Surrogate-model predictions

{"compound": "Cmcm Ta3N5(001) on R-3m B6As(01-12)", "method": "surrogate r2SCAN+rVV10", "ideal work of separation (W_sep) [J m-2]": 2.13}